Rough figures, taken from calculations and perturbed at random

{"compound": "α-Al2O3", "space_group": "R-3c", "system": "Cl on O's site next to Y on Al's site", "method": "approximate HSE06", "complex binding energy ((Cl(O)-Y(Al))•• formed from Cl(O)• + Y(Al)•, energy cost of separating the pair) [eV]": 0.28}